Learned estimates of DFT results for possibly hypothetical materials (not calculations).

When Ca2 F6 Hg1 (Immm, No. 71) is calculated with ML-DD-r2SCANH with spin-orbit coupling, the estimated energy gap is 7.8 eV.

When Ca1 Ge1 Hg1 Se2 Sr1 Te1 (Fdd2, No. 43) is calculated with ML-HSE06, the estimated energy gap is 1.1 eV.

When Na2In2SeS3 (Cc) is calculated with ML-GW (G0W0@r2SCAN), the estimated energy gap is 3.4 eV.

We ran ML-HSE06 on Hf9H11Ir3C3S2 (P21, No. 4) and found that its estimated energy gap is 0.6 eV.

When TiAuP (F-43m) is calculated with ML-HSE06, the estimated energy gap is 0.5 eV.

When Pb2Ta2O7 (C2/c) is calculated with ML-HSE06, the estimated energy gap is 3.6 eV.

When O5 Te1 U1 (Cc, No. 9) is calculated with ML-HSE06, the estimated energy gap is 3.8 eV.

We ran ML-evGW0 on MgAl2SiN4 (Pmn21) and found that its estimated energy gap is 6.6 eV.